Rough figures, taken from calculations and perturbed at random

{"formula": "orthorhombic Si2N2O", "case": "N in place of one O atom paired with a H_i interstitial", "xc": "approximate HSE06", "energy gain upon N_O(0) + H_i(+1) → N_O–H_i(+1) [eV]": 0.95}
{"formula": "wurtzite GaN", "case": "Al on Ga's site next to B on Ga's site", "xc": "approximate HSE06", "position of the +1/0 level above the VBM [eV]": 0.33}
{"formula": "α-quartz SiO2", "case": "F_O-P_Si pair", "xc": "approximate HSE06", "remark": "F_O–P_Si(+2) may not be converged", "binding energy for F_O(+1) + P_Si(+1) → F_O–P_Si(+2) [eV]": -0.87}
{"formula": "alpha-Al2O3", "sg": "R-3c", "case": "nearest-neighbor pair of titanium replacing an aluminum atom and gallium substituting for aluminum", "xc": "approximate HSE06", "transition level below conduction band (0/-1) [eV]": 1.85}
{"formula": "m-ZrO2", "case": "Al_Zr substitutional defect and an empty O lattice site side by side", "xc": "approximate HSE06", "(0/-1) level measured from the valence band maximum [eV]": 4.76}
{"formula": "SnO", "sg": "P4/nmm", "case": "interstitial Ru diffusion, tetragonal, charge +1, unpaired electrons: 1", "xc": "approximate r2SCAN", "remark": "The search reached its limit of time before it had tried every likely hop, so a lower path is likelier than usual", "long-range migration barrier (within the (0 0 1) plane) [eV]": 1.17}
{"formula": "AlAs", "sg": "F-43m", "case": "Ca(Al) diffusing via V(Al) carrying total charge -4, zinc-blende", "xc": "approximate HSE06", "remark": "The guest and the vacancy have formal charges of one sign, so they may repel, and be kept together only by the definition; In r2SCAN a form with the empty site further from the guest, or the host further rearranged, lies up to 0.1 eV below the lowest compact form; The r2SCAN search in 216 sites also met a path whose top is at only about 1.5 eV", "migration energy (in all three dimensions) [eV]": 1.96}
{"formula": "zinc-blende GaAs", "sg": "F-43m", "case": "nearest-neighbor pair of Cu at a Ga site and C in place of one As atom", "xc": "approximate HSE06", "equilibrium binding energy at mid-gap [eV]": -0.84}
{"formula": "bixbyite Y2O3", "case": "Ca_Y-V_Y pair", "xc": "approximate HSE06", "remark": "the host may rearrange around Ca_Y–v_Y(-1)", "transition level above valence band (-1/-3) [eV]": 2.56}
{"formula": "sphalerite-type CdTe", "case": "complex of a missing Cd atom and a Cd vacancy", "xc": "approximate HSE06", "remark": "v_Cd–v_Cd can rearrange into a lower defect", "binding energy of the -3 complex [eV]": -0.18}
{"formula": "silicon", "case": "first-neighbour pair formed by a single Zn atom replacing Si and Bi occupying one Si site", "xc": "approximate HSE06", "0/-1 level, VBM-referenced [eV]": 0.07}
{"formula": "beta-Si3N4", "sg": "P63/m", "case": "C on the N site paired with a C_Si substitution", "xc": "approximate HSE06", "+1/0 ionization level above the VBM [eV]": 0.7}
{"formula": "cubic CaF2", "case": "V_F vacancy", "xc": "approximate HSE06", "transition level above valence band (0/-1) [eV]": 8.8}
{"formula": "wurtzite ZnO", "sg": "P63mc", "case": "complex of substitutional Na on the Zn site and Li at a site normally held by Zn at nearest-neighbour separation", "xc": "approximate HSE06", "remark": "a level of Li_Zn(0) may be missing; Li_Zn probably holds its hole too weakly here; a level of Na_Zn may be missing", "energy gain upon Li_Zn(0) + Na_Zn(-1) → Li_Zn–Na_Zn(-1) [eV]": 0.66}
{"formula": "bixbyite In2O3", "case": "N on O's site next to Zn on In's site", "xc": "approximate HSE06", "charge-neutral pair binding energy [eV]": 1.83}
{"formula": "In0.5Ga0.5As, with In and Ga in alternate (001) planes (the real alloy is mostly random)", "case": "C_As-Si_Ga pair", "xc": "approximate HSE06", "remark": "C_As–Si_Ga(0) can rearrange into a lower defect", "binding energy (positive if they attract) (C_As(-1) + Si_Ga(+1) → C_As–Si_Ga(0)) [eV]": 0.95}
{"formula": "β-Ga2O3", "sg": "C2/m", "case": "Al_Ga-N_O complex", "xc": "approximate HSE06", "remark": "Al_Ga–N_O(+3) has rearranged away from the named sites", "thermodynamic +3/+1 level above the valence band [eV]": 0.96}
{"formula": "InGaZnO4", "sg": "P2/m", "case": "Ag migration by the interstitial mechanism, ordered crystalline, charge +2, unpaired electrons: 1", "xc": "approximate HSE06", "remark": "In r2SCAN a form with the displaced host atom further from the guest, or the host further rearranged, lies up to 0.2 eV below the lowest compact form", "migration barrier (along [0 1 0]) [eV]": 1.11}
{"formula": "wurtzite BeO", "sg": "P63mc", "case": "Li_Be-Li_Be complex", "xc": "approximate HSE06", "neutral-state association energy [eV]": 0.7}
{"formula": "h-BN", "sg": "P63/mmc", "case": "C on the N sublattice and Al on the B sublattice on neighbouring sites", "xc": "approximate HSE06", "depth of the +1/0 level below the CBM [eV]": 4.77}
{"formula": "Hf0.5Zr0.5O2 in hafnia's polar orthorhombic form, with Hf and Zr in alternate (001) planes", "case": "nearest-neighbour configuration of La substituting for Zr and C substituting for O", "xc": "approximate HSE06", "binding energy for all-neutral constituents [eV]": 3.28}
{"formula": "hexagonal La2O3", "sg": "P-3m1", "case": "N at a site normally held by O next to a vacancy on the La sublattice", "xc": "approximate HSE06", "transition level above valence band (+2/+1) [eV]": 1.87}
{"formula": "SiC", "sg": "F-43m", "case": "vacancy-mediated B diffusion, 3C, on C's site, paired with a vacancy of C, charge +1", "xc": "approximate r2SCAN", "migration energy (in all three dimensions) [eV]": 5.57}
{"formula": "NiSi2", "case": "Ag_Ni–V_Ni pair, fluorite-type", "xc": "approximate r2SCAN", "remark": "In r2SCAN the search met a form with two or more host atoms on other elements' sites, 3.2 eV under the path's top", "migration enthalpy (in all three dimensions) [eV]": 3.74}
{"formula": "quartz-type GeO2", "case": "one F atom in place of a host O atom and F substituting for O side by side", "xc": "approximate HSE06", "+2/0 transition level relative to the CBM (downward) [eV]": 2.39}
{"formula": "monoclinic HfO2", "sg": "P21/c", "case": "Sn replacing a Hf atom paired with interstitial F", "xc": "approximate HSE06", "remark": "Sn_Hf–F_i(+1) can rearrange into a lower defect; Sn_Hf–F_i(+1) is lower with its parts further apart; Sn_Hf–F_i can rearrange into a lower defect; F_i(+1) can rearrange into a lower defect; F_i can rearrange into a lower defect", "binding energy with the Fermi level at the host's own trapped hole's level [eV]": 0.21}
{"formula": "zircon (ZrSiO4)", "case": "Al_Si-La_Zr pair", "xc": "approximate HSE06", "charge-conserving binding energy for Al_Si(-1) + La_Zr(-1) → Al_Si–La_Zr(-2) [eV]": -0.63}
{"formula": "wurtzite AlN", "case": "Ca replacing an Al atom paired with Ge on the Al site", "xc": "approximate HSE06", "binding energy (positive if they attract) (Ca_Al(-1) + Ge_Al(+1) → Ca_Al–Ge_Al(0)) [eV]": 0.98}
{"formula": "GaP", "sg": "F-43m", "case": "+2 state of Zn in interstitial configuration, zinc-blende", "xc": "approximate HSE06", "diffusion barrier (in all three dimensions) [eV]": 0.55}
{"formula": "SiGe", "sg": "F-43m", "case": "C migration by the interstitial mechanism, ordered zinc-blende, charge 0", "xc": "approximate HSE06", "migration barrier (in all three dimensions) [eV]": 0.84}
{"formula": "Rh", "sg": "Fm-3m", "case": "migration of interstitial C, fcc", "xc": "approximate r2SCAN", "migration barrier (in all three dimensions) [eV]": 1.88}
{"formula": "sphalerite ZnSe", "case": "nearest-neighbor pair of In at a Zn site and substitutional Al on the Zn sublattice", "xc": "approximate HSE06", "transition level for +2/0 relative to the VBM [eV]": 2.03}